PuNiO4 (#109) by ML-r²SCAN => width of hyperbolic range 0.00 eV
PdRu5Al4 (#123) by ML-r²SCAN => width of hyperbolic range 0.00 eV